Al2Ba3Si4 (C2/m) by ML-r²SCAN -> formation enthalpy -0.5 eV/atom
Ga2AsSb/Sc2O3 interface by ML-r2SCAN with hybrid band edges (remark: a learned potential made the glass; this method failed a lab check) -> conduction band offset (barrier for electrons) 2.4 eV